tetragonal americium oxybromide in #129, (100) facet / ML-r²SCAN / WF: 4.40 eV